According to ML-r2SCAN meta-GGA, Mg3Co12PdRh16Au4 (space group I4/mmm) has a Q_LSP (−ε′/ε″) at 633 nm of 0.41.

At the ML-r2SCAN meta-GGA level, SrAs4Ge6 (space group I-42m) shows an interband ε_2 at 1.25 eV of 7.2.

At the ML-r2SCAN meta-GGA level, Zr3Sc4Mn4NbCo4 (space group P4mm) shows a transport spin polarization of 32 %.

At the ML-r2SCAN meta-GGA level, Ti2Ag2TeSe2O12 (space group R-3) shows a total IR intensity of 21236 km/mol.

At the ML-HSE06 hybrid DFT level, In(FeO3)Br (space group P21/c) shows an optical polarizability of 13.1 Å³ per formula unit.

According to ML-r2SCAN meta-GGA, hafnium cobalt silicide (HfCo2Si2) (space group I4/mmm) has a transverse sound velocity of 3.70 km/s.

According to ML-r2SCAN meta-GGA, Zn2CrPt2 intermetallic (space group Immm) has an interband ε_2 at 1.25 eV of 32.8.

At the ML-r2SCAN meta-GGA level, TaRuIrPt intermetallic (space group Pmmm) shows an interband ε_2 at 3 eV of 35.0.